According to ML-r²SCAN, CaCoB [No. 129] has a bulk resistivity at room temperature of 19.8 micro-ohm cm.
According to ML-r²SCAN, a-HfO2 with a crystalline V3Zr overlayer (remark: a learned potential made the glass) has an unrelaxed work of separation of 3.92 J/m².
According to ML-r2SCAN+rVV10, MgSi4C4O [No. 160] has an estimated bandgap of 2.25 eV.
At the ML-r2SCAN with HSE06 band edges level, Ni2Si on top of AlN(10-10) (remark: this method failed a lab check) shows an electron Schottky barrier of 2.71 eV.